Surrogate-model predictions for known or invented materials (not first-principles results)

LaAu2Ga (Cmmm)
functional: ML-r2SCAN meta-GGA
smallest principal value of unscreened ħω_p: 4.07 eV

Gd3Si6N11 (P4bm)
functional: ML-r2SCAN meta-GGA
polaron mass for holes: 2.50 m_0

Ca8Ir2Sr (Cm)
functional: ML-r2SCAN meta-GGA
minimum plasma energy ħω_p: 2.08 eV

NaBCF6 (P2_1/c)
functional: ML-r2SCAN meta-GGA
VB1–VB2 splitting: 0.000 eV